Estimates for ideal, clean interfaces

tetragonal titanium trialuminide (112) on trigonal aluminum phosphate (10-10) was studied in ML-r2SCAN+rVV10 (remark: this method failed a lab check: work of separation), where its ideal work of separation (W_sep) equals 0.71 J/m2.
tetragonal Zr2Ni (211) on rhombohedral NaHoS2 (10-14) was studied in ML-r2SCAN+rVV10 (remark: this method failed a lab check: work of separation), where its ideal work of separation (W_sep) equals 1.61 J/m2.
cubic NbRh3 (110) on cubic nickel (100) was studied in ML-r2SCAN+rVV10, where its ideal work of separation (W_sep) equals 4.28 J/m2.
Within ML-r2SCAN+rVV10, P63/mmc Ti(0001) on Fm-3m Rh2P(111) is found to have an ideal work of separation (W_sep) of 4.49 J/m2.
Within ML-r2SCAN+rVV10, tetragonal tantalum arsenide (001) on hexagonal zirconium monotelluride (10-10) is found to have an ideal work of separation (W_sep) of 2.15 J/m2.
Within ML-r2SCAN+rVV10, rhombohedral Y6WO12 (01-12) on orthorhombic Cu3AsS4 (110) is found to have an ideal work of separation (W_sep) of 0.86 J/m2.
hexagonal Zr5Si3 (10-10) on cubic yttrium sesquicarbide (100) was studied in ML-r2SCAN+rVV10, where its ideal work of separation (W_sep) equals 2.71 J/m2.
Within ML-r2SCAN+rVV10, cubic lead (111) on hexagonal rhenium (10-10) is found to have an ideal work of separation (W_sep) of 2.53 J/m2.